ML estimates for real and hypothetical materials:

When an iridium substitutional on magnesium in ordered Mg<sub>0.5</sub>Cd<sub>0.5</sub>Te in Cm, No. 8 (under the most favorable growth conditions for the defect) is calculated with ML-r²SCAN+rVV10 with HSE06 band edges (remark: further charges may be stable), the formation energy with Fermi level in mid gap is 2.4 eV.
When a cobalt substitutional on chromium in PdAlCr<sub>4</sub>S<sub>8</sub> in I-4m2, No. 119 (under the most favorable growth conditions for the defect) is calculated with ML-r²SCAN with HSE06 band edges (remark: further charges may be stable), the formation energy with Fermi level in mid gap is 0.6 eV.
We ran ML-r²SCAN+rVV10 with HSE06 band edges on C on Se's site in MgHgZn2Se4 in I-42m (in the growth that favours it most) (remark: further charges may be stable) and found that its formation energy with Fermi level in mid gap is 4.8 eV.
We ran ML-r²SCAN with HSE06 band edges on a tellurium substitutional on antimony in MgSb<sub>2</sub>O<sub>4</sub> in P4<sub>2</sub>/mbc, No. 135 (under the most favorable growth conditions for the defect) (remark: further charges may be stable) and found that its formation energy with Fermi level in mid gap is 1.1 eV.
When O vacancy in K4LaAlZnO6 in P63/mmc (in the growth that favours it most) is calculated with ML-r²SCAN with HSE06 band edges (remark: further charges may be stable), the formation energy with Fermi level in mid gap is 1.1 eV.
When Sr on Ag's site in Ag2VO2(AsO4) in P-1 (in the growth that favours it most) is calculated with ML-r²SCAN with HSE06 band edges (remark: further charges may be stable), the formation energy with Fermi level in mid gap is 0.8 eV.
When an arsenic substitutional on sulfur in ordered Hg<sub>0.25</sub>Cd<sub>0.75</sub>S in P-43m, No. 215 is calculated with an ML model of the study of a defect (r²SCAN+rVV10, against HSE06's band edges, with one trapped carrier's self-interaction removed) (remark: further charges may be stable), the defect's formation energy in mid-gap, under the growth that favours it is 1.8 eV.
We ran ML-r²SCAN with HSE06 band edges on Mn on Li's site in LiGdO2 in I-42d (in the growth that favours it most) (remark: further charges may be stable) and found that its formation energy with Fermi level in mid gap is -0.2 eV.
We ran ML-r²SCAN with HSE06 band edges on an aluminum substitutional on tin in MgBeSn<sub>2</sub>P<sub>4</sub> in I-4, No. 82 (under the most favorable growth conditions for the defect) (remark: further charges may be stable) and found that its formation energy with Fermi level in mid gap is 0.4 eV.
When a magnesium substitutional on copper in nowackiite (Cu<sub>6</sub>Zn<sub>3</sub>As<sub>4</sub>S<sub>12</sub>) (under the most favorable growth conditions for the defect) is calculated with ML-r²SCAN with HSE06 band edges (remark: further charges may be stable), the formation energy with Fermi level in mid gap is 1.0 eV.
When interstitial O in HfSiO4 in I41/amd (in the growth that favours it most) is calculated with ML-r²SCAN with HSE06 band edges (remark: further charges may be stable), the formation energy with Fermi level in mid gap is 3.2 eV.
When interstitial Zr in BaZrWN4 in P21/m (in the growth that favours it most) is calculated with ML-r²SCAN with HSE06 band edges (remark: further charges may be stable), the formation energy with Fermi level in mid gap is 1.7 eV.
When a native oxygen interstitial in strontium orthogermanate in P2<sub>1</sub>/c, No. 14 (under the most favorable growth conditions for the defect) is calculated with ML-r²SCAN with HSE06 band edges (remark: further charges may be stable), the formation energy with Fermi level in mid gap is 2.0 eV.
When interstitial iron in silicon ditelluride in P2<sub>1</sub>/c, No. 14 is calculated with an ML model of the study of a defect (r²SCAN+rVV10, against HSE06's band edges) (remark: further charges may be stable), the defect's formation energy in mid-gap, under the growth that favours it is 1.6 eV.
We ran ML-r²SCAN+rVV10 with HSE06 band edges on a tellurium vacancy in CdBeTe<sub>2</sub> in I-42d, No. 122 (under the most favorable growth conditions for the defect) (remark: further charges may be stable) and found that its formation energy with Fermi level in mid gap is 2.0 eV.
When a calcium antisite on the actinium site in Ca<sub>2</sub>Ac<sub>2</sub>O<sub>2</sub>Se<sub>3</sub> in I-42m, No. 121 (under the most favorable growth conditions for the defect) is calculated with ML-r²SCAN with HSE06 band edges (remark: further charges may be stable), the formation energy with Fermi level in mid gap is -0.1 eV.
We ran ML-r²SCAN with HSE06 band edges on interstitial hydrogen in SrMgZnN<sub>2</sub> in P-3m1, No. 164 (under the most favorable growth conditions for the defect) (remark: further charges may be stable) and found that its formation energy with Fermi level in mid gap is 0.6 eV.
When an iron substitutional on yttrium in Y<sub>3</sub>LaO<sub>6</sub> in R-3, No. 148 is calculated with an ML model of the study of a defect (r²SCAN, against HSE06's band edges) (remark: further charges may be stable), the defect's formation energy in mid-gap, under the growth that favours it is 1.5 eV.
We ran ML-r²SCAN with HSE06 band edges on La on Ba's site in Ba2MgSi2O7 in P-421m (in the growth that favours it most) (remark: further charges may be stable) and found that its formation energy with Fermi level in mid gap is -1.0 eV.
We ran an ML model of the study of a defect (r²SCAN, against HSE06's band edges) on an aluminum substitutional on germanium in Bi<sub>2</sub>Ge<sub>2</sub>O<sub>7</sub> in Fd-3m, No. 227 (remark: further charges may be stable) and found that its defect's formation energy in mid-gap, under the growth that favours it is -0.3 eV.
When a native indium interstitial in ordered Ga<sub>0.5</sub>In<sub>0.5</sub>P in R3m, No. 160 (under the most favorable growth conditions for the defect) is calculated with ML-r²SCAN with HSE06 band edges (remark: further charges may be stable), the formation energy with Fermi level in mid gap is 3.2 eV.
When an aluminum substitutional on neptunium in Li<sub>3</sub>NpV<sub>2</sub>Se<sub>6</sub> in P-1, No. 2 (under the most favorable growth conditions for the defect) is calculated with ML-r²SCAN with HSE06 band edges (remark: further charges may be stable), the formation energy with Fermi level in mid gap is 0.9 eV.
We ran ML-r²SCAN with HSE06 band edges on an oxygen vacancy in Nd<sub>3</sub>Al<sub>5</sub>O<sub>12</sub> garnet (under the most favorable growth conditions for the defect) (remark: further charges may be stable) and found that its formation energy with Fermi level in mid gap is -0.2 eV.
When interstitial Hf in GaAl3O6 in P21/c is calculated with an ML model of the study of a defect (r²SCAN, against HSE06's band edges) (remark: further charges may be stable), the defect's formation energy in mid-gap, under the growth that favours it is 5.1 eV.